Estimates for ideal, clean interfaces

## orthorhombic YGe3(001) on top of γ-Ni(110)
ML-predicted r²SCAN+rVV10 results
work of interfacial separation: 3.5 J/m²

## trigonal TiTe2(0001) on top of tetragonal Pt3Ge(112)
ML-predicted r²SCAN+rVV10 results
work of interfacial separation: 1.2 J/m²